Within ML-DFT (r2SCAN), the Ti-Nb-Fe compound TiNb3Fe4 in P4/mmm is found to have a ⟨ε2^inter⟩ (800–2500 nm) of 34.3. Within ML-DFT (r2SCAN), the Sc-Ag-Al compound Sc3Ag2Al4 in C2/m is found to have a ⟨ε2^inter⟩ (800–2500 nm) of 34.0. Within ML-DFT (r2SCAN), Ca2RhCuGa in Imm2 is found to have a ⟨ε2^inter⟩ (800–2500 nm) of 26.7. YZr5P2 (yttrium zirconium phosphide) in Immm was studied in ML-DFT (r2SCAN), where its ⟨ε2^inter⟩ (800–2500 nm) equals 37.2.